Estimates, from a fitted model

For each compound: ML-estimated band gap energy [eV]; ML-estimated atomic volume [Å³]; ML-estimated melting point [K]
IrNa$_{2}$S$_{3}$, 1.23 18.6 1200
CsSmSiSe4 (P212121), 2.63 31 1300
NaScCS$_{2}$O$_{8}$, 5.80 13.5 950
PrSmO$_{3}$, 4.70 15.4 2400
Sr$_{2}$VBiS$_{6}$, 1.32 24 1300
KErBeF$_{6}$, 10.50 13.6 1000
Ba$_{0.01}$Sn$_{0.99}$S, 1.13 25 1100
InZnAlS$_{4}$, 3.46 22 1400